Surrogate-model predictions for known or invented materials

Compound & Space group & Functional & Debye temperature T$_D$ [K] \\
\hline
orthorhombic Ge2 Ir1 Sr1 & Cmcm & ML-r²SCAN & 230 \\
triclinic Hg1 K1 & P-1 & ML-r²SCAN & 102 \\
tetragonal Ag3 Au1 Sr1 & I4mm & ML-r²SCAN & 149 \\
orthorhombic Al1 Nb1 Ta6 & Cmmm & ML-r²SCAN & 258 \\
trigonal Ba1 Ga1 Si2 & P-3m1 & ML-r²SCAN & 319 \\
orthorhombic In8 La3 Mg3 & Immm & ML-r²SCAN & 242 \\
orthorhombic Co1 Cu1 Ga4 Sc2 & Amm2 & ML-r²SCAN & 416 \\
triclinic Ni1 Si2 U1 & P1 & ML-r²SCAN & 380 \\